Surrogate-model predictions

monoclinic HfO2, Nb on Hf's site next to W on Hf's site by ML-HSE06 (remark: shallow levels aren't counted) → transition level above valence band (+1/0) 3.75 eV